Machine-learning estimates, not calculations

Fd-3m NdMg2(110) on Fd-3m LiZn(110) by ML-predicted r2SCAN+rVV10 => work of separation 1.8 J/m²
rhombohedral RbYS2(0001) on an orthorhombic lead bromide (001) substrate by ML-predicted r2SCAN+rVV10 => work of separation 0.2 J/m²
orthorhombic barium germanate (001) on a tetragonal KInTe2(211) substrate by ML-predicted r2SCAN+rVV10 => work of separation 0.6 J/m²
cubic BaNbO3(100) on a cubic silicon(100) substrate by ML-predicted r2SCAN+rVV10 (remark: this method failed a lab check: work of separation) => work of separation 1.5 J/m²
hexagonal trititanium aluminide (10-10) on a tetragonal copper aluminum ditelluride (110) substrate by ML-predicted r2SCAN+rVV10 (remark: this method failed a lab check: work of separation) => work of separation 2.2 J/m²
tetragonal Ti5Te4(110) on a hexagonal trititanium aluminide (10-10) substrate by ML-predicted r2SCAN+rVV10 => work of separation 2.4 J/m²
tetragonal hafnium dihydride (101) on an orthorhombic Cr3C(010) substrate by ML-predicted r2SCAN+rVV10 => work of separation 3.9 J/m²
monoclinic tantalum triselenide (001) on a cubic NdZn(110) substrate by ML-predicted r2SCAN+rVV10 => work of separation 1.9 J/m²
indium monoselenide (0001) [P63/mmc] on a rhombohedral RbDyO2(0001) substrate by ML-predicted r2SCAN+rVV10 => work of separation 0.3 J/m²
I4/mmm Y2BiO2(103) on R-3m RbHoO2(10-14) by ML-predicted r2SCAN+rVV10 (remark: this method failed a lab check: work of separation) => work of separation 0.9 J/m²
F-43m ScNiSb(100) on Fdd2 Ba3P4(110) by ML-predicted r2SCAN+rVV10 => work of separation 1.3 J/m²
orthorhombic Nb5B6(010) on a hexagonal chromium disilicide (10-10) substrate by ML-predicted r2SCAN+rVV10 (remark: this method failed a lab check: work of separation) => work of separation 4.7 J/m²
hexagonal molybdenum diselenide (0001) on a rhombohedral barium hexafluorosilicate (11-20) substrate by ML-predicted r2SCAN+rVV10 => work of separation 0.3 J/m²
tetragonal Nb4N5(100) on a hexagonal vanadium diboride (10-11) substrate by ML-predicted r2SCAN+rVV10 => work of separation 2.3 J/m²
cubic xenon(111) on an orthorhombic dysprosium chloride (021) substrate by ML-predicted r2SCAN+rVV10 => work of separation 0 J/m²
Pm-3m ZrIr3(100) on F-43m ZnS(100) by ML-predicted r2SCAN+rVV10 (remark: this method failed a lab check: work of separation) => work of separation 2.9 J/m²